# ML estimates for known or invented materials (not calculations)

Q: What does ML-r²SCAN give for the (010) Nd2O6TiV surface (space group P2_1/c, #14)?
A: The surface energy per unit area is 1.5 J m-2.

Q: What does ML-r2SCAN+rVV10 with HSE06 band edges give for Pnma TlAgTe(101) on Pc Ag2ZnSiS4(010)?
A: The VBO (TlAgTe relative to Ag2ZnSiS4) is 1.4 eV.

Q: What does ML-r²SCAN give for BFe2Zr6 (space group P-62m, #189)?
A: The intrinsic resistivity at 300 K is 119 micro-ohm cm.

Task: estimate the ML-r2SCAN with HSE06's shift result for amorphous Ag25Si14Se61 (remark: a learned potential made the glass; this method failed a lab check).
Answer: predicted Tauc gap 1.2 eV

Q: What does ML-HSE give for BrK5O6 (space group C2/m, #12)?
A: The electronic contribution to the dielectric constant is 2.6.

Task: estimate the ML-r2SCAN+rVV10 result for AlGe2La3Se6 (space group Pm, #6).
Answer: E_f -1.5 eV atom⁻¹

Q: What does ML-r2SCAN+rVV10 give for the Ir(111)/lithium niobate-type LiNbO3(11−20) interface (remark: this method failed a lab check)?
A: The work of separation is 1.4 J m-2.

Q: What does ML-r²SCAN give for the (112) Cd3Na3O7V surface (space group Pmmm, #47)?
A: The ionization energy is 4.3 eV.

Q: What does ML-r2SCAN+rVV10 with HSE06 band edges give for H at an interstitial site in Ba2CdF6 (space group P-1, #2) (growth conditions most conducive to defect formation) (remark: further charges may be stable)?
A: The formation energy with the Fermi level at midgap is 0.6 eV.

Task: estimate the ML-r²SCAN result for crystalline Pt3Tc in contact with amorphous HfO2, with 4.5 O/nm² at the interface (remark: a learned potential made the glass; this method failed a lab check).
Answer: WF_eff 5.7 eV

Task: estimate the ML-r²SCAN result for GePt3 (space group Imma, #74).
Answer: ħω_p 2.0 eV

Q: What does ML-r²SCAN give for a neutral N vacancy in Sr4FeCr7N12 (space group P4mm) (N-rich)?
A: The formation energy is 1.3 eV.

Q: What does ML-r²SCAN give for CoF4Li (space group I-4, #82)?
A: The hole eff. mass is 18 mₑ.

Q: What does ML-r²SCAN give for Au2Cu8Si (space group P-1, #2)?
A: The predicted energy band gap is 0.0 eV.

Q: What does ML-HSE give for a missing Bi atom in Bi2CsO6V (space group Cc, #9) (remark: further charges may be stable)?
A: The transition level ε(+/0) measured from the VBM is 1.2 eV.

Task: estimate the ML-HSE result for a neutral O vacancy in ScBO3 (space group R-3c) (O-rich).
Answer: formation energy 6.7 eV